Compound  Space group  Method  Remark  Result
Sb₅Ti₄Zr  I4/m  ML-PBEsol  -  room-temperature resistivity 45.4 μΩ cm
Ga(010) coating on CeO₂(110)  -  ML-r2SCAN+rVV10  this method failed a lab check  work of separation W_sep 1.46 J m⁻²